Estimates for ideal, clean interfaces

tetragonal Y2BiO2(001) on a cubic FeNi3(100) substrate was studied in ML-predicted r²SCAN+rVV10, where its work of separation equals 2.7 J/m².